Machine-learning estimates (not simulated directly):

Ti<sub>3</sub>SnNi [P6<sub>3</sub>mc]
functional: ML-r²SCAN
free-carrier plasma frequency: 1.7 eV

CoMn<sub>2</sub>S<sub>4</sub> [Fd-3m]
functional: ML-r²SCAN
free-carrier plasma frequency: 2.2 eV

MnV<sub>4</sub>Al<sub>2</sub>C<sub>3</sub> [P3m1]
functional: ML-r²SCAN
unscreened plasma frequency ω<sub>p</sub> from the r²SCAN functional: 2.7 eV

ScW<sub>2</sub>B<sub>6</sub> [R-3m]
functional: ML-r²SCAN
free-carrier plasma frequency: 5.2 eV

Ba<sub>3</sub>Sr<sub>6</sub>Pt [R-3m]
functional: ML-r²SCAN
free-carrier plasma frequency: 1.5 eV

VFe2CoOs4 [Amm2]
functional: ML-r²SCAN
free-carrier plasma frequency: 3.2 eV

HfPt<sub>9</sub>In<sub>2</sub> [P4/mmm]
functional: ML-r²SCAN
free-carrier plasma frequency: 3.6 eV

MnTi<sub>3</sub>Al<sub>4</sub> [Pmmm]
functional: ML-r²SCAN
free-carrier plasma frequency: 3.1 eV

Ta<sub>5</sub>Mo<sub>7</sub>W<sub>6</sub> [P-6]
functional: ML-r²SCAN
free-carrier plasma frequency: 5.8 eV

Zr<sub>2</sub>CoPdCu<sub>2</sub>Al<sub>2</sub> [P-4m2]
functional: ML-r²SCAN
free-carrier plasma frequency: 3.1 eV

LaCe<sub>14</sub>Sn<sub>3</sub>Pt<sub>7</sub> [P3]
functional: ML-r²SCAN
free-carrier plasma frequency: 1.0 eV

Zr2Fe3Co [R-3m]
functional: ML-r²SCAN
free-carrier plasma frequency: 3.6 eV

Hf<sub>3</sub>Ir<sub>2</sub>Ga<sub>2</sub> [R-3m]
functional: ML-r²SCAN
free-carrier plasma frequency: 3.3 eV

SrBGa<sub>2</sub> [P-1]
functional: ML-r²SCAN
free-carrier plasma frequency: 3.2 eV

Ca<sub>8</sub>Pd<sub>5</sub>Au [I-4]
functional: ML-r²SCAN
free-carrier plasma frequency: 3.0 eV

CrRu<sub>6</sub>Ga<sub>5</sub> [Cmcm]
functional: ML-r²SCAN
free-carrier plasma frequency: 4.0 eV